Rough figures, taken from calculations and perturbed at random

La interstitial migration in AlAs (F-43m) (zinc-blende, q = +3) was studied in approximate DFT-r2SCAN (remark: In r2SCAN a form with the displaced host atom further from the guest, or the host further rearranged, lies up to 0.2 eV below the lowest compact form), where its migration barrier (in all three dimensions) equals 0.32 eV.